These calculated values have been blurred a little, so none is exact.

If you need the binding energy (positive if they attract) (between neutral defects) for a complex of magnesium replacing zinc and a vacancy on the oxygen sublattice in ZnO, approximate HSE06 gives about 0.0 eV.
Going by approximate r2SCAN+rVV10 with HSE06 band edges, the electron barrier from the lower sheet into the upper for PbO on ZnPS3 should be 2.01 eV.
This section concerns the Nb3Te/4H-SiC (000-1) metal-semiconductor junction (remark: this method failed its lab check), whose hole barrier in approximate r2SCAN with HSE06 band edges is about 2.2 eV.
Note that the approximate HSE06 top of the highest hop in which the guest moves for Be migration by the vacancy mechanism in CdTe (F-43m, zinc-blende, on Cd's site, paired with a vacancy of Cd, charge -2) (remark: The lowest form's or the saddle's largest moves, in the smaller cell and then in HSE06, add up to over 0.8 Å, so HSE06's value is less sure) is 1.4 eV.
